Estimates, from a fitted model

Columns: ML-estimated bulk modulus [GPa]; ML-estimated Knoop hardness [GPa]; ML-estimated thermal conductivity k [W/(cm K)]
samarium bismuth oxide SmBiO3, 80 4.92 0.013
GaGeH12N3, 13 1.44 0.018
MgGdO3, 150 7.5 0.054
GaTe0.7Se0.3, 35 0.87 0.058
terbium nickel molybdenum oxide TbNiMo2O8, 100 6.2 0.029
rubidium triiodide (RbI3), 6.3 0.336 0.0046
LaSr0.63Ba0.37MgO4, 110 6.7 0.022
magnesium terbium antimonide Mg2.99Tb0.01Sb2, 38 0.60 0.016
sodium nickel vanadium oxide NaNiVO4, 80 5.7 0.037
OsGe2Gd2, 100 5.5 0.032
barium ytterbium vanadium oxide Ba2YbVO6, 110 7.3 0.028
Tl2TeO4, 32 1.94 0.011
Pt-Ti compound Pt0.2Ti0.8, 150 5.5 0.09
molybdenum ytterbium boride Mo0.95Yb0.05B2, 290 20.1 0.59
rubidium antimonide Rb5Sb3, 15 0.92 0.0066
cadmium copper iodide Cd0.2Cu0.8I14, 10 0.65 0.0066
ytterbium europium bismuth phosphide YbEu2Bi4P2, 43 1.89 0.021
VRhP, 210 7.9 0.08
Ni0.97Pd0.03H, 180 5.0 0.46
barium potassium tin fluoride Ba2K3Sn5F17, 25 1.62 0.008
Bi2B4W3O18, 78 6.7 0.024
KCu3, 40 2.09 0.63
LiGa4CoO8, 170 10.1 0.039
Ca4Cr3B3CO15, 130 9.9 0.031
Co(BiO2)2, 57 2.93 0.019
La2Mg2SiMo2O13, 100 6.3 0.021
Co-Ni-Pt compound CoNiPt (space group Fm-3m), 210 1.79 0.66
Co3F, 140 3.36 0.24
strontium cadmium tin oxide Sr3CdSn4O12, 160 8.4 0.024
hafnium yttrium oxide Hf0.92Y0.08O1.9, 190 12.0 0.038
Nd3Te2As2S6, 46 2.00 0.008
manganese zinc oxide MnZn2O4, 170 7.9 0.033